Estimates for ideal, clean interfaces

Q: What does estimated r2SCAN+rVV10 give for Ni₃C(10-14) with a Cu₃Ge(100) overlayer?
A: The work of separation (WoS) is 3.5 J/m^2.

Q: What does estimated r2SCAN+rVV10 give for NiSi(111) with a TiAl₃(001) overlayer?
A: The work of separation (WoS) is 3.67 J/m^2.

Q: What does estimated r2SCAN+rVV10 give for ScGe(001) with an Os(10-11) overlayer?
A: The work of separation (WoS) is 4.03 J/m^2.

Q: What does estimated r2SCAN+rVV10 give for MgSiN₂(100) with a HfC(100) overlayer (remark: this method failed a lab check: work of separation)?
A: The work of separation (WoS) is 1.58 J/m^2.

Q: What does estimated r2SCAN+rVV10 give for R-3 CaMgC2O6(10-11) on R-3c Cr2O3(01-12)?
A: The work of separation (WoS) is 1.1 J/m^2.

Q: What does estimated r2SCAN+rVV10 give for YP(100) with a Ti(0001) overlayer?
A: The work of separation (WoS) is 2.47 J/m^2.

Q: What does estimated r2SCAN+rVV10 give for I4/mmm TiAl3(001) on Fm-3m Co2MnGa(100)?
A: The work of separation (WoS) is 5.37 J/m^2.

Q: What does estimated r2SCAN+rVV10 give for Sb₂Te(0001) with an YIr₂(110) overlayer?
A: The work of separation (WoS) is 2.01 J/m^2.